In place of calculations or measurements, all entries below give a machine-learned model's estimate of what the named method would yield. Some random noise has been added.

The ML-predicted DFT-r2SCAN result for the segregation energy (final minus initial energy as the dopant leaves the semiconductor interior for the best interface site) of the amorphous Ta0.8Zr0.2O2.4/SiGe3(001) interface with the Zn_i defect (remark: an idealized interface; a learned potential made the glass) is -2.5 eV.
If ML-predicted DFT-r2SCAN is used for N occupying one Ge site at the amorphous Lu2O3/Ge(001) interface (remark: an idealized interface; a learned potential made the glass), the resulting segregation energy (final minus initial energy as the dopant leaves the semiconductor interior for the best interface site) is -1.3 eV.
Going by ML-predicted DFT-r2SCAN, the segregation energy (minimum dopant energy over interface sites minus its energy within the semiconductor) for the P-on-Ge substitution at the junction of Pt3Si and Ge(111) (remark: an idealized interface) should be about -1.0 eV.
The ML-predicted DFT-r2SCAN prediction for the segregation energy (final minus initial energy as the dopant leaves the semiconductor interior for the best interface site) of one vanadium atom in an interstitial position at the plane of contact between Tm (hcp) and SiGe(110) (remark: an idealized interface) is -1.5 eV.
Our ML-predicted DFT-r2SCAN estimate of the bulk-to-interface segregation energy for the TiAl/Si(001) heterointerface hosting the As-on-Si substitution (remark: an idealized interface) is -0.47 eV.
For the bulk-to-interface transfer energy (dopant energy at the best interface site minus that in the semiconductor) for one F atom in an interstitial position at the junction of Ni3Ge and Si(001) (remark: an idealized interface), the ML-predicted DFT-r2SCAN value is -1.1 eV.
When GdSi on Ge(001) with interstitial Mn at the interface (remark: an idealized interface) is treated with ML-predicted DFT-r2SCAN, the segregation energy (energy change on moving the dopant from inside the semiconductor to its most stable interface site) is about -3.9 eV.
Checked the ML-predicted DFT-r2SCAN best-site segregation energy (interface minus semiconductor interior) for a single Fe interstitial at the interface between Nb3Ge (A15) and SiGe(110) (remark: an idealized interface) and got -2.7 eV.
If ML-predicted DFT-r2SCAN is used for the Mo (bcc)/Si(001) heterointerface hosting O at an interstitial site (remark: an idealized interface), the resulting interfacial dopant segregation energy is about -0.41 eV.
The ML-predicted DFT-r2SCAN data give the interface segregation energy for the Li_i defect at the buried interface of ZrSi2-covered Si(110) (remark: an idealized interface) as about -1.0 eV.
For a system consisting of an interface between amorphous HfSiO4 and Si(001) containing In on the Si sublattice (remark: an idealized interface; a learned potential made the glass), the ML-predicted DFT-r2SCAN segregation energy (energy change on moving the dopant from inside the semiconductor to its most stable interface site) is 0.1 eV.
ML-predicted DFT-r2SCAN puts the segregation energy (dopant energy at the best interface site minus that inside the semiconductor) for a single B atom replacing Si at the interface that SiGe(001) forms with Ag (remark: an idealized interface) at about 0.1 eV.
System: one Fe atom in an interstitial position at the interface that Si(110) forms with YCu5 (relaxed from COD 2106139) (remark: an idealized interface); functional: ML-predicted DFT-r2SCAN; interfacial segregation energy: -2.46 eV.
